README: all listed values are machine-learned estimates of what the stated method would give and should not be cited as calculations or measurements. Some random noise has been added.

ML-estimated HSE06 total neutral-cluster binding energy for a complex of one vacancy and one Ga and three In on adjoining lattice sites in germanium: 3.8 eV.
Estimated full dissociation energy (cost of separating the cluster into a vacancy and individual dopants, all neutral) for a cluster of one N and two Se substituted next to a vacancy in Si (Fd-3m) (ML-estimated HSE06): 7.86 eV.
According to ML-estimated HSE06, the complex binding energy (sum of the two neutral formation energies minus that of the neutral pair) for one Cd atom in place of a host Si atom directly beside substitutional H on the Ge site in SiGe (F-43m) equals about 1.80 eV.
Property: association energy (energy released on pairing, with all species neutral); system: the nearest-neighbour pair of Al occupying one Ge site and one Ru atom in an interstitial position in Ge (Fd-3m); ML-estimated HSE06 value: about 1.4 eV.
